These calculated values have been blurred a little, so none is exact.

The table lists the approximate PBE0 pair binding energy (isolated defects minus complex) for C(O)[−1] + Cu(i)[+1] ⇌ (C(O)–Cu(i))[0] for C on O's site next to interstitial Cu in α-Al2O3 (R-3c) (remark: a level of C_O–Cu_i may be missing) as about 1.9 eV.
Using approximate PBE0, we find that the pair binding energy (isolated defects minus complex) for C(O)[+2] + K(i)[+1] ⇌ (C(O)–K(i))[+3] for C on O's site next to interstitial K in α-quartz SiO2 (P3221) (remark: C_O–K_i(+3) may not be converged; the host may rearrange around C_O–K_i(+3)) is -1.36 eV.
The short answer is that the approximate HSE06 hybrid DFT pair binding energy (isolated defects minus complex) for B(Si)[−1] + Ti(Hf)[0] ⇌ (B(Si)–Ti(Hf))[−1] for a boron–titanium defect pair (BSi–TiHf) in hafnon (hafnium(IV) silicate) is about 0.34 eV.
With exchange and correlation described by approximate HSE06 hybrid DFT, the pair binding energy (isolated defects minus complex) for Fermi level at the conduction band minimum for Ca on Ga's site next to Sn on Ga's site in β-Ga2O3 (C2/m) is 0.7 eV.
Our approximate HSE06 hybrid DFT estimate of the pair binding energy (isolated defects minus complex) for Fermi level at the conduction band minimum for a beryllium–vacancy defect pair (BeGa–VO) in beta-gallium sesquioxide is 0.06 eV.
Estimated pair binding energy (isolated defects minus complex) for B(Si)[−1] + V(N)[−1] ⇌ (B(Si)–V(N))[−2] for B on Si's site next to a vacancy of N in Si2N2O (Cmc21) (remark: B_Si–v_N can rearrange into a lower defect; v_N can rearrange into a lower defect) (approximate HSE06 hybrid DFT): about -0.99 eV.
The pair binding energy (isolated defects minus complex) for Ba(Hf)[−2] + Ta(Hf)[0] ⇌ (Ba(Hf)–Ta(Hf))[−2] that approximate PBE0 assigns to Ba on Hf's site next to Ta on Hf's site in monoclinic HfO2 (P21/c) is 0.8 eV.
Result for an aluminum–tungsten defect pair (AlHf–WHf) in hafnium zirconate (Pc, compositionally ordered alloy), approximate HSE06 hybrid DFT level, pair binding energy (isolated defects minus complex) for Al(Hf)[−1] + W(Hf)[0] ⇌ (Al(Hf)–W(Hf))[−1]: about -0.1 eV.
[approximate HSE06 hybrid DFT] The pair binding energy (isolated defects minus complex) for Sr(La)[−1] + Sr(La)[−1] ⇌ (Sr(La)–Sr(La))[−2] for a strontium–strontium defect pair (SrLa–SrLa) in rhombohedral lanthanum aluminium oxide (R-3c) is -0.22 eV.
[approximate HSE06 hybrid DFT] The pair binding energy (isolated defects minus complex) for Al(Zn)[+1] + V(Ga)[0] ⇌ (Al(Zn)–V(Ga))[+1] for an aluminum–vacancy defect pair (AlZn–VGa) in indium gallium zinc oxide (P2/m, compositionally ordered alloy) (remark: the host may rearrange around Al_Zn–v_Ga(+1); Al_Zn–v_Ga can rearrange into a lower defect; the host may rearrange around v_Ga(0); v_Ga can rearrange into a lower defect) is 0.6 eV.
The approximate r2SCAN meta-GGA value of the pair binding energy (isolated defects minus complex) for V(O)[+2] + V(O)[+2] ⇌ (V(O)–V(O))[+4] for an oxygen divacancy (VO–VO) in rutile titanium(IV) oxide (P42/mnm) (remark: sensitive to the host's soft mode; v_O–v_O(+4) may not be converged) is about -0.10 eV.
The table lists the approximate HSE06 hybrid DFT pair binding energy (isolated defects minus complex) for Fermi level in the middle of the gap for Al on Hf's site next to Lu on Hf's site in monoclinic HfO2 (P21/c) as 0.04 eV.
The short answer is that the approximate HSE06 hybrid DFT pair binding energy (isolated defects minus complex) for Fermi level in the middle of the gap for an aluminum–fluorine defect pair (AlZn–FO) in indium gallium zinc oxide (P2/m, compositionally ordered alloy) is -0.56 eV.
Modelling a sodium–hydrogen defect pair (Na(Ca)–H(i)) in fluorite calcium difluoride with approximate PBE0, one finds that the pair binding energy (isolated defects minus complex) for Na(Ca)[−1] + H(i)[+1] ⇌ (Na(Ca)–H(i))[0] is 1.40 eV.
Question: For a lithium–silicon defect pair (LiGa–SiGa) in gallium mononitride, what is the pair binding energy (isolated defects minus complex) for Li(Ga)[−2] + Si(Ga)[+1] ⇌ (Li(Ga)–Si(Ga))[−1] in approximate HSE06 hybrid DFT? Answer: about 1.06 eV.
The value we adopt for the approximate HSE06 hybrid DFT pair binding energy (isolated defects minus complex) for Ca(Zr)[−2] + V(O)[+2] ⇌ (Ca(Zr)–V(O))[0] of Ca on Zr's site next to a vacancy of O in monoclinic ZrO2 (P21/c) is about 1.80 eV.
